Predictions of a model fitted to DFT for possibly hypothetical materials:

* MgCuP (P-62m), (20-21) surface: ML-r2SCAN+rVV10 work function 3.91 eV
* Th31Hf(221) (No. 221): ML-r²SCAN work function 3.39 eV
* Mg2NbN2(101) (No. 141): ML-r2SCAN+rVV10 work function 3.07 eV
* Tl2Au3 (Cmcm), (021) surface: ML-r²SCAN work function 3.99 eV
* Hf15Si2GeC4N8 (I4/mmm), (107) surface: ML-r2SCAN+rVV10 work function 3.28 eV
* Pd6AuIn(11-23) (No. 187): ML-r²SCAN work function 4.95 eV
* Hf5Ba4(100) (No. 64): ML-r²SCAN work function 2.27 eV
* Rb2PtHg (Fm-3m), (110) surface: ML-r²SCAN work function 2.16 eV